A fitted model's guesses for possibly hypothetical materials.

| Compound | Symmetry | Theory | Rigidity modulus [GPa] |
|---|---|---|---|
| orthorhombic MgMnO2 | Pnma | ML-r²SCAN+U | 82 |
| Zr5Sc2Zn | I-4 | ML-r2SCAN meta-GGA | 31.8 |
| Ge2InAs | I-42d | ML-r2SCAN meta-GGA | 34.4 |
| Th3Co | Cmcm | ML-r2SCAN meta-GGA | 24.7 |
| trigonal Sb2Te3 | P-3m1 | ML-r²SCAN+rVV10 | 19.0 |
| monoclinic KTaOCl4 | C2 | ML-r2SCAN meta-GGA | 9.9 |
| orthorhombic VTaNi6 | Pmm2 | ML-r2SCAN meta-GGA | 91 |
| rhombohedral Zr3SnO | R3m | ML-r2SCAN meta-GGA | 52 |
| orthorhombic TmCuS2 | Pnma | ML-r2SCAN meta-GGA | 36.0 |
| orthorhombic Na3AgPd3AuSe4 | Cmme | ML-r2SCAN meta-GGA | 15.2 |
| tetragonal Ni6SnS2 | I4mm | ML-r2SCAN meta-GGA | 59 |
| Na3Ce2AcS6 | C2/m | ML-r²SCAN+rVV10 | 26.2 |
| monoclinic Cu2IrO5 | P21/c | ML-r2SCAN meta-GGA | 61 |
| BaSm2S4 | Pnma | ML-r²SCAN+rVV10 | 32.6 |
| orthorhombic Ca2SrTe3 | Pnma | ML-r2SCAN meta-GGA | 22.3 |
| monoclinic YMg5Sn6 | C2/m | ML-r2SCAN meta-GGA | 13.6 |
| monoclinic K2Sr5B4N8 | P21/c | ML-r2SCAN meta-GGA | 25.8 |
| triclinic Tl(BrO3)(SeO4) | P-1 | ML-r²SCAN+rVV10 | 11.4 |
| rhombohedral WReC2 | R-3m | ML-r2SCAN meta-GGA | 249 |
| orthorhombic La3PdN | Pnma | ML-r2SCAN meta-GGA | 23.7 |
| tetragonal Ba3Hf4Si10Ru2O7 | P-4m2 | ML-r2SCAN meta-GGA | 71 |
| orthorhombic ScPd2Zn | Fmmm | ML-r2SCAN meta-GGA | 40.8 |
| hexagonal SrPdO3 | P63mc | ML-r2SCAN meta-GGA | 27.1 |
| tetragonal BaCaSc2Sb2S2 | I4/mmm | ML-r2SCAN meta-GGA | 32.9 |